Estimated by a model fitted to DFT

ML-estimated r²SCAN+rVV10 run on rhombohedral Bi2GeTe4 (0001) covered by trigonal La2O3 (01-11) finished: work of separation per unit area = 0.4 J m⁻²
ML-estimated r²SCAN+rVV10 run on SnSe (100) [Pnma] covered by cubic ScSb (100) (remark: this method failed a lab check: work of separation) finished: work of separation per unit area = 0.4 J m⁻²
ML-estimated r²SCAN+rVV10 run on Pm-3m Ti3InN(100) on Pnnm Pd2B(010) finished: work of separation per unit area = 3.1 J m⁻²
ML-estimated r²SCAN+rVV10 run on trigonal TiTe2 (0001) covered by cubic LiGa (111) finished: work of separation per unit area = 0.6 J m⁻²
ML-estimated r²SCAN+rVV10 run on rhombohedral RbSmO2 (0001) covered by tetragonal CuAlTe2 (001) finished: work of separation per unit area = 0.5 J m⁻²
ML-estimated r²SCAN+rVV10 run on orthorhombic YSi (001) covered by tetragonal FePt (001) finished: work of separation per unit area = 3.5 J m⁻²
ML-estimated r²SCAN+rVV10 run on cubic Ag (110) covered by tetragonal NbGa3 (001) finished: work of separation per unit area = 2 J m⁻²
ML-estimated r²SCAN+rVV10 run on Ga(010) on Ta2C(0001) (anti-CdI2 structure) (remark: this method has passed no lab check, and failed one on pairs that react) finished: interface separation energy = 3.9 J m⁻²